In₀.₉₃₇₅Al₀.₀₆₂₅As₀.₁₈₇₅P₀.₈₁₂₅/In₀.₄₃₇₅Al₀.₅₆₂₅As₀.₃₇₅P₀.₆₂₅ interface, strained to InP (001) by ML-HSE06 + spin-orbit coupling (remark: this method failed a lab check) => electron barrier from the first layer into the second 0.41 eV
ZnO/AlₓGa₁₋ₓN (x = 0.0625) interface, strained to In₀.₂₅Al₀.₇₅N (0001) by ML-HSE06 + spin-orbit coupling (remark: this method failed a lab check) => electron barrier from the first layer into the second 0.39 eV
In₀.₀₆₂₅Al₀.₅₆₂₅Ga₀.₃₇₅As/InP interface, strained to GaAs (110) by ML-HSE06 + spin-orbit coupling (remark: this method failed a lab check) => electron barrier from the first layer into the second -0.45 eV
Hg₀.₁₂₅Zn₀.₈₇₅S₀.₃₇₅Te₀.₆₂₅/MgSe interface, strained to ZnSe (001) by ML-HSE06 + spin-orbit coupling (remark: this method failed a lab check) => electron barrier from the first layer into the second 0.35 eV
In₀.₁₂₅Al₀.₃₇₅Ga₀.₅N/AlₓGa₁₋ₓN (x = 0.9375) interface, strained to ZnO (0001) by ML-HSE06 + spin-orbit coupling (remark: this method failed a lab check) => electron barrier from the first layer into the second 1.12 eV
InₓGa₁₋ₓAs (x = 0.8125)/In₀.₆₈₇₅Ga₀.₃₁₂₅As₀.₅P₀.₅ interface, strained to In₀.₈₁₂₅Ga₀.₁₈₇₅P (001) by ML-HSE06 + spin-orbit coupling (remark: this method failed a lab check) => electron barrier from the first layer into the second 0.29 eV
CdSe/MgSe₁₋ₓTeₓ (x = 0.25) interface, strained to CdTe (001) by ML-HSE06 + spin-orbit coupling (remark: this method failed a lab check) => electron barrier from the first layer into the second 1.20 eV
InSb₁₋ₓPₓ (x = 0.5)/InₓAl₁₋ₓSb (x = 0.125) interface, strained to Al₀.₁₂₅Ga₀.₈₇₅Sb (001) by ML-HSE06 + spin-orbit coupling (remark: this method failed a lab check) => electron barrier from the first layer into the second 0.87 eV
Al0.9375Ga0.0625P/Si0.71875Ge0.1875Sn0.09375 on GaAs(110) by ML-HSE06 + spin-orbit coupling (remark: this method failed a lab check) => electron barrier from the first layer into the second 0.01 eV
ZnS₀.₃₇₅Se₀.₁₈₇₅Te₀.₄₃₇₅/In₀.₅₆₂₅Ga₀.₄₃₇₅As₀.₅₆₂₅P₀.₄₃₇₅ interface, strained to GaAs (001) by ML-HSE06 + spin-orbit coupling (remark: this method failed a lab check) => electron barrier from the first layer into the second -0.60 eV
In₀.₁₂₅Al₀.₇₅Ga₀.₁₂₅N/AlₓGa₁₋ₓN (x = 0.375) interface, strained to In₀.₃₇₅Al₀.₆₂₅N (0001) by ML-HSE06 + spin-orbit coupling (remark: this method failed a lab check) => electron barrier from the first layer into the second -0.10 eV
Si₁₋ₓGeₓ (x = 0.9375)/Si₁₋ₓGeₓ (x = 0.53125) interface, strained to Si₀.₇₅Ge₀.₂₅ (001) by ML-HSE06 + spin-orbit coupling (remark: this method failed a lab check) => electron barrier from the first layer into the second -0.17 eV
InAs/In₀.₁₈₇₅Al₀.₈₁₂₅As₀.₅P₀.₅ interface, strained to InAs₀.₃₇₅P₀.₆₂₅ (001) by ML-HSE06 + spin-orbit coupling (remark: this method failed a lab check) => electron barrier from the first layer into the second 0.74 eV
InₓAl₁₋ₓP (x = 0.6875)/AlₓGa₁₋ₓP (x = 0.125) interface, strained to Ge (110) by ML-HSE06 + spin-orbit coupling (remark: this method failed a lab check) => electron barrier from the first layer into the second -0.04 eV
AlₓGa₁₋ₓN (x = 0.3125)/Mg₀.₃₇₅Cd₀.₁₂₅Zn₀.₅O interface, strained to GaN (0001) by ML-HSE06 + spin-orbit coupling (remark: this method failed a lab check) => electron barrier from the first layer into the second -0.59 eV
MgS/GaAs₁₋ₓPₓ (x = 0.1875) interface, strained to CdS₀.₁₂₅Se₀.₈₇₅ (001) by ML-HSE06 + spin-orbit coupling (remark: this method failed a lab check) => electron barrier from the first layer into the second -0.91 eV
AlAs₁₋ₓSbₓ (x = 0.25)/In₀.₅Al₀.₃₁₂₅Ga₀.₁₈₇₅P interface, strained to Ge (110) by ML-HSE06 + spin-orbit coupling (remark: this method failed a lab check) => electron barrier from the first layer into the second 0.27 eV
AlAs₁₋ₓSbₓ (x = 0.9375)/In₀.₅₆₂₅Ga₀.₄₃₇₅As₀.₅₆₂₅Sb₀.₄₃₇₅ interface, strained to In₀.₂₅Al₀.₇₅As (001) by ML-HSE06 + spin-orbit coupling (remark: this method failed a lab check) => electron barrier from the first layer into the second -0.42 eV
In₀.₃₁₂₅Al₀.₁₈₇₅Ga₀.₅P/Si₁₋ₓGeₓ (x = 0.21875) interface, strained to Si₀.₇₅Ge₀.₂₅ (001) by ML-HSE06 + spin-orbit coupling (remark: this method failed a lab check) => electron barrier from the first layer into the second -0.38 eV
AlP/AlₓGa₁₋ₓP (x = 0.3125) interface, strained to GaAs (110) by ML-HSE06 + spin-orbit coupling (remark: this method failed a lab check) => electron barrier from the first layer into the second 0.29 eV
AlₓGa₁₋ₓSb (x = 0.8125)/GaSb interface, strained to InP (001) by ML-HSE06 + spin-orbit coupling (remark: this method failed a lab check) => electron barrier from the first layer into the second 0.05 eV
CdTe/CdₓMg₁₋ₓTe (x = 0.25) interface, strained to MgTe (001) by ML-HSE06 + spin-orbit coupling (remark: this method failed a lab check) => electron barrier from the first layer into the second 0.69 eV
Si0.125Ge0.84375Sn0.03125/In0.1875Al0.8125As on AlAs0.99Sb0.01(110) by ML-HSE06 + spin-orbit coupling (remark: this method failed a lab check) => electron barrier from the first layer into the second 0.12 eV
GaAs₁₋ₓPₓ (x = 0.625)/GaAs₁₋ₓPₓ (x = 0.1875) interface, strained to GaAs (001) by ML-HSE06 + spin-orbit coupling (remark: this method failed a lab check) => electron barrier from the first layer into the second -0.11 eV
Hg₀.₃₁₂₅Zn₀.₆₈₇₅S₀.₁₈₇₅Se₀.₈₁₂₅/InₓAl₁₋ₓP (x = 0.8125) interface, strained to InP (001) by ML-HSE06 + spin-orbit coupling (remark: this method failed a lab check) => electron barrier from the first layer into the second 0.52 eV
In₀.₆₈₇₅Al₀.₃₁₂₅P₀.₈₇₅Sb₀.₁₂₅/AlAs₁₋ₓSbₓ (x = 0.3125) interface, strained to InP (001) by ML-HSE06 + spin-orbit coupling (remark: this method failed a lab check) => electron barrier from the first layer into the second 0.15 eV
Al₀.₉₃₇₅Ga₀.₀₆₂₅As₀.₃₇₅Sb₀.₆₂₅/AlₓGa₁₋ₓSb (x = 0.3125) interface, strained to GaSb (110) by ML-HSE06 + spin-orbit coupling (remark: this method failed a lab check) => electron barrier from the first layer into the second 0.01 eV
Si₁₋ₓGeₓ (x = 0.90625)/ZnSe₁₋ₓTeₓ (x = 0.0625) interface, strained to Si₀.₂₅Ge₀.₇₅ (001) by ML-HSE06 + spin-orbit coupling (remark: this method failed a lab check) => electron barrier from the first layer into the second 0.00 eV
InₓGa₁₋ₓSb (x = 0.5)/In₀.₂₅Al₀.₇₅As₀.₆₂₅Sb₀.₃₇₅ interface, strained to InAs (001) by ML-HSE06 + spin-orbit coupling (remark: this method failed a lab check) => electron barrier from the first layer into the second 0.26 eV
InₓGa₁₋ₓAs (x = 0.9375)/InₓAl₁₋ₓP (x = 0.875) interface, strained to In₀.₀₆₂₅Al₀.₈₁₂₅Ga₀.₁₂₅As₀.₉₃₇₅Sb₀.₀₆₂₅ (001) by ML-HSE06 + spin-orbit coupling (remark: this method failed a lab check) => electron barrier from the first layer into the second 0.64 eV
InₓGa₁₋ₓAs (x = 0.8125)/Al₀.₈₁₂₅Ga₀.₁₈₇₅As₀.₁₂₅Sb₀.₈₇₅ interface, strained to InAs (001) by ML-HSE06 + spin-orbit coupling (remark: this method failed a lab check) => electron barrier from the first layer into the second 1.34 eV
Si0.21875Ge0.78125/Al0.5Ga0.5As0.5625P0.4375 on Si(001) by ML-HSE06 + spin-orbit coupling (remark: this method failed a lab check) => electron barrier from the first layer into the second 0.01 eV